Surrogate-model predictions for possibly hypothetical materials (not calculations)

At the ML-HSE level, C20H19Br (Pc) shows a predicted band-gap energy of 3.96 eV.
According to ML-r²SCAN, Zr2PS2 (R-3m) has a ρ(300 K) of 82 micro-ohm cm.
According to ML-r2SCAN with HSE06 band edges, Hf₅Sn₃ on ZnO(101̄0) (remark: this method failed a lab check) has an E_c − E_F at the interface of -0.33 eV.
According to ML-r2SCAN+rVV10, graphite/SnO monolayer has a work per unit area to rigidly separate the interface of 0.22 J m-2.
At the ML-r2SCAN on a learned potential's paths level, Cd vacancy (V(Cd)) diffusion in KCaCdAlS₄ (Pc, #7) (ion charge: 1, path: the easiest) shows a migration energy ΔE_m of 0.83 eV.
At the ML-r2SCAN+rVV10 with HSE06 band edges level, NbS₂/BiOBr monolayer (remark: this method failed a lab check) shows an E_c − E_F at the interface of 1.37 eV.
At the ML-r2SCAN with HSE06 band edges level, Nb₅Sb₄ on AlGaN₂(101̄0) (remark: this method failed a lab check) shows an E_c − E_F at the interface of 1.74 eV.
At the ML-r²SCAN level, Ta5B6 on CdZnTe2(110) shows a specific interfacial energy of 1.81 J m-2.
According to ML-r²SCAN, the (102) surface of Rh3As2Ge2Si (P-4n2) has a specific surface energy of 1.29 J m-2.
According to ML-r2SCAN with hybrid band edges, the amorphous Zr₀.₃Sn₀.₇O₂–SiGe interface (remark: a learned potential made the glass; this method failed a lab check) has a conduction band offset (CBO, Sn₀.₇Zr₀.₃O₂ minus SiGe) of -0.39 eV.
At the ML-r²SCAN level, Ra₂SiTcF₁₂ (Pccn, #56) shows an electronic part of the relative permittivity (ε_el) of 2.36.
At the ML-HSE level, Ca₁₂Pr₂Ta₁₂O₄₅ (I4₁22, #98) shows an electronic part of the relative permittivity (ε_el) of 3.80.